Read every value below as a machine-learned estimate of what the stated method would give, not as a calculation or measurement. Some random noise has been added.

The ML-estimated r2SCAN functional places the relaxed work of separation (impurity left on the energetically preferred surface) for TiAl (101) on polar orthorhombic hafnia-type HfO₂ (110) with B at a coverage of 3/4 ML between them (remark: not checked against measurements) at about 1.2 J m⁻².
Q: What is the ML-estimated r2SCAN+rVV10 relaxed work of separation for the interface between Pt (111) and Al₂SiO₅ (001) containing 3.3 atoms of N per square nanometre (remark: this method failed a lab check: a work of adhesion's change between two substrates)? A: 0.8 J m⁻².
What does ML-estimated r2SCAN+rVV10 give for the relaxed work of separation (impurity left on the energetically preferred surface) of an interface holding a sheet density of 1.4e15 H atoms per cm² between Sb (0001) and YB₆ (111) (remark: this method has passed no lab check, and failed one on pairs that react)? about 0.2 J m⁻².
Based on ML-estimated r2SCAN+rVV10, the relaxed separation energy per unit area for Ti (0001) on NbO (110) with Cl at a coverage of 0.40 ML trapped beneath the film (remark: this method has passed no lab check, and failed one on pairs that react) is estimated at 2.02 J m⁻².
In ML-estimated r2SCAN+rVV10, the relaxed work of adhesion associated with Re (0001) in contact with MoO₂ (010) across an interface containing 9.9e14 P atoms per square centimetre (remark: this method has passed no lab check, and failed one on pairs that react) is about 0.4 J m⁻².
Note on an overlayer of Pd (111) on MoB₂ (10-14) with an amount of C equivalent to 0.62 ML at the buried interface (remark: this method has passed no lab check, and failed one on pairs that react): film-substrate work of separation (including relaxation, with the impurity remaining on the surface where it is more stable) with ML-estimated r2SCAN+rVV10 is 3.1 J m⁻².
Within the ML-estimated r2SCAN approximation, the relaxed adhesion energy (work per area to split the interface, minimized over which surface keeps the impurity) for CaWO₄ (001) coated with Ir (111), with Cl impurities at 2.4e14 cm⁻² at the boundary (remark: not checked against measurements) takes the value about 0.0 J m⁻².
Result for Ni (111) on N-terminated Ta₂N (-12-11) with 3.9e14 atoms/cm² of F where the two meet (remark: this method has passed no lab check, and failed one on pairs that react), ML-estimated r2SCAN+rVV10 level, relaxed interfacial work of separation: 1.75 J m⁻².
For the interfacial work of separation (both surfaces relaxed, impurity retained by the one that binds it more strongly) for Au (111) on TiN (001) with a sheet density of 2.2e14 Cr atoms per cm² where the two meet (remark: this method has passed no lab check, and failed one on pairs that react), the ML-estimated r2SCAN+rVV10 value is 2.3 J m⁻².
The value we adopt for the ML-estimated r2SCAN+rVV10 relaxed work of separation (impurity left on the energetically preferred surface) of Pd (001) on baddeleyite-type HfO₂ (-111) with F at an areal density of 11.5 nm^-2 where the two meet (remark: this method failed a lab check: a work of adhesion's change between two substrates) is 1.9 J m⁻².
Checked the ML-estimated r2SCAN+rVV10 relaxed film-substrate work of separation for LaB₆ (111) coated with Bi (0001), with an amount of F equivalent to 1.57 ML at the boundary (remark: this method has passed no lab check, and failed one on pairs that react) and got about 0.4 J m⁻².
Within ML-estimated r2SCAN+rVV10, the relaxed adhesion energy (work per area to split the interface, minimized over which surface keeps the impurity) for Na (110) on polar orthorhombic hafnia-type ZrO₂ (210) with 6.9e14 O atoms per square centimetre between them (remark: this method failed a lab check: a work of adhesion's change between two substrates) comes to about 0.6 J m⁻².
[ML-estimated r2SCAN] The film-substrate work of separation (including relaxation, with the impurity remaining on the surface where it is more stable) for Co (0001) on WSi₂ (001) with Cr at 0.42 monolayer coverage between them (remark: not checked against measurements) is about 4.9 J m⁻².
At the ML-estimated r2SCAN level, the work of separation (relaxed, with the impurity staying on whichever surface gives the lower energy) for CuAu (101) on tetragonal zirconia-type HfO₂ (101) with N at 2.2 atoms per nm² between them (remark: not checked against measurements) is 0.6 J m⁻².
This section concerns an interface holding F at a dose of 8.6e14 cm^-2 between In (101) and α-cristobalite-type SiO₂ (101) (remark: not checked against measurements), whose film-substrate work of separation (including relaxation, with the impurity remaining on the surface where it is more stable) in ML-estimated r2SCAN is 0.1 J m⁻².
Here the relaxed separation work for Ir (111)/Pd₂Si (11-21) with 3.8 atoms/nm² of Zr between film and substrate (remark: not checked against measurements) is given by ML-estimated r2SCAN as about 3.1 J m⁻².
